# A fitted model's guesses (not calculations)

ML-r2SCAN meta-GGA predicts that Ni₂Sc₃ (C2/m) has a shear modulus G of 26.9 GPa.
ML-r2SCAN meta-GGA gives Cu₅Ca₂₄Sr₃₅ (Cmmm) a shear modulus G of 7.6 GPa.
ML-r²SCAN+rVV10 predicts that NdO₂ (P6̄2c) has a shear modulus G of 58 GPa.
ML-DFT (PBEsol) predicts that ScRbO₂ (C2) has a shear modulus G of 16.3 GPa.
ML-r²SCAN+U predicts that AlNi₂BiO₆ (P1̄) has a shear modulus G of 81 GPa.
ML-r2SCAN meta-GGA predicts that Ag₂Rh₂MgCs (P3̄m1) has a shear modulus G of 20.7 GPa.
ML-r2SCAN meta-GGA gives Ni₇Si (Cmce) a shear modulus G of 94 GPa.
ML-r2SCAN meta-GGA predicts that C₁₆H₁₁ClN₂O₄ (P1̄) has a shear modulus G of 5.2 GPa.
ML-r2SCAN meta-GGA gives InNi₂Sc₆ (Immm) a shear modulus G of 33.3 GPa.
ML-r2SCAN meta-GGA gives TiCuZnSn (Pmmm) a shear modulus G of 64 GPa.
ML-r2SCAN meta-GGA predicts that Nb₂CuO₆ (C2) has a shear modulus G of 57 GPa.
ML-r2SCAN meta-GGA gives Pd₂K₃H₄ (Cmcm) a shear modulus G of 10.5 GPa.
ML-r2SCAN meta-GGA predicts that GaTi₂₈Ta₂₁Pu₃ (I4̄2d) has a shear modulus G of 41.9 GPa.
ML-r²SCAN+rVV10 gives CeInRb₂Br₆ (C2/c) a shear modulus G of 5.6 GPa.
ML-r2SCAN meta-GGA gives Ga₆CuBa (P4/mmm) a shear modulus G of 37.6 GPa.
ML-r2SCAN meta-GGA predicts that CsScRu5Ge2 (P4/mmm) has a shear modulus G of 37.1 GPa.